These calculated values have been blurred a little, so none is exact.

Within approximate HSE, the metastable transition level below conduction band (+1/0) for an arsenic vacancy paired with a silicon atom occupying a gallium lattice site in GaAs (remark: Si_Ga–v_As can rearrange into a lower defect) comes to 0.90 eV.
Approximate HSE | a silicon vacancy in sinoite (Si<sub>2</sub>N<sub>2</sub>O) (remark: the host may rearrange around v_Si(-2); v_Si can rearrange into a lower defect) | metastable transition level below conduction band (-1/-2) | about 4.4 eV
For an indium atom occupying a hafnium lattice site paired with a calcium atom occupying a hafnium lattice site in monoclinic HfO<sub>2</sub> (remark: the host may rearrange around Ca_Hf–In_Hf(-1)), the metastable transition level below conduction band (-1/-2) expected from approximate HSE is 3.45 eV.
System: a nitrogen atom occupying an oxygen lattice site paired with an aluminum atom occupying a scandium lattice site in cubic Sc<sub>2</sub>O<sub>3</sub>; functional: approximate HSE; metastable transition level below conduction band (+2/+1): about 3.25 eV.
The metastable transition level below conduction band (-4/-5) obtained with approximate HSE for the oxygen self-interstitial paired with a tungsten atom occupying a hafnium lattice site in monoclinic ordered Hf<sub>0.5</sub>Zr<sub>0.5</sub>O<sub>2</sub> (Pc, No. 7, an ordered alloy) (remark: W_Hf–O_i(-5) may not be converged; some electrons of W_Hf–O_i(-5) may be the host's own) is about 0.74 eV.
Result for an indium vacancy paired with a molybdenum atom occupying an indium lattice site in bixbyite In<sub>2</sub>O<sub>3</sub> (Ia-3, No. 206), approximate HSE level, metastable transition level below conduction band (+1/0): 1.2 eV.
The entry for an oxygen vacancy paired with a carbon atom occupying an oxygen lattice site in monoclinic HfO<sub>2</sub> (P2<sub>1</sub>/c, No. 14) records the approximate HSE metastable transition level below conduction band (+2/+1) as about 3.71 eV.
In the approximate HSE description of an arsenic vacancy paired with a zinc atom occupying a gallium lattice site in GaAs, the metastable transition level below conduction band (+2/+1) is 0.42 eV.
The metastable transition level below conduction band (+3/+2) that approximate HSE assigns to a carbon atom occupying an oxygen lattice site paired with an aluminum atom occupying an indium lattice site in bixbyite In<sub>2</sub>O<sub>3</sub> is 0.9 eV.
For the metastable transition level below conduction band (+3/+2) of an oxygen vacancy paired with a tin atom occupying an indium lattice site in monoclinic InGaZnO<sub>4</sub> (P2/m, No. 10, an ordered alloy), approximate HSE yields 0.9 eV.
According to approximate HSE, the metastable transition level below conduction band (+1/0) for an interstitial beryllium atom paired with an arsenic atom occupying a nitrogen lattice site in GaN (remark: the host may rearrange around As_N–Be_i(0)) equals 0.9 eV.
Approximate HSE metastable transition level below conduction band (-1/-2) for a lanthanum vacancy paired with a strontium atom occupying a lanthanum lattice site in rhombohedral perovskite LaAlO<sub>3</sub> (remark: Sr_La–v_La(-2) has rearranged away from the named sites; the host may rearrange around Sr_La–v_La(-2)): 5.04 eV.
Turning to a tungsten atom occupying a hafnium lattice site paired with a carbon atom occupying an oxygen lattice site in monoclinic ordered Hf<sub>0.5</sub>Zr<sub>0.5</sub>O<sub>2</sub> (Pc, No. 7, an ordered alloy) (remark: the host may rearrange around C_O–W_Hf(+8); C_O–W_Hf(+8) may not be converged), the approximate HSE metastable transition level below conduction band (+8/+7) amounts to about 3.37 eV.
Method: approximate HSE; property: metastable transition level below conduction band (+3/+2); structure: a nitrogen atom occupying an oxygen lattice site paired with a fluorine atom occupying an oxygen lattice site in monoclinic HfO<sub>2</sub> (P2<sub>1</sub>/c, No. 14); value: about 4.45 eV.
Entry for Ca on Zr's site next to F on O's site in monoclinic ZrO2 (P21/c) (remark: the host may rearrange around Ca_Zr–F_O(+1)): approximate HSE metastable transition level below conduction band (+1/0) = 3.63 eV.
Approximate HSE predicts the metastable transition level below conduction band (0/-1) for a silicon atom occupying a boron lattice site paired with a silicon atom occupying a boron lattice site in h-BN to be 0.8 eV.
